# Values estimated by a neural network for real and hypothetical materials

With ML-r2SCAN+rVV10, we obtain for a neutral In monovacancy in indium tantalum sulfide (InTaS2) (P63/mmc) (at the In-rich extreme) a formation energy of 0.56 eV.
With ML-r²SCAN, we obtain for a neutral O monovacancy in VSbO5 (Pnna) (at the O-rich extreme) a formation energy of 2.62 eV.
Calculations on a neutral O monovacancy in calcium nickel palladium oxide (Ca3Ni20Pd9O48) (P4/mmm) (at the O-rich extreme) with ML-r²SCAN yield a formation energy of 0.94 eV.
With ML-r2SCAN+rVV10, we obtain for a neutral Se vacancy in Tl7In3Sb8Se20 (P-1) (Se-rich) a formation energy of 1.50 eV.
With ML-r²SCAN, we obtain for a neutral Ca monovacancy in calcium rhodium oxide (CaRh2O4) (Pnma) (at the Ca-rich extreme) a formation energy of 6.09 eV.
With ML-r2SCAN+U, we obtain for a neutral O monovacancy in NaBePO4 (I-4) (at the O-rich extreme) a formation energy of 5.24 eV.
With ML-HSE06+D3, we obtain for a neutral Te monovacancy in barium aluminum telluride (BaAl2Te4) (I4/m) (at the Te-rich extreme) a formation energy of 2.89 eV.
With ML-r²SCAN, we obtain for a neutral Fe monovacancy in iron telluride (Fe2Te3) (Cc) (at the Fe-rich extreme) a formation energy of 0.62 eV.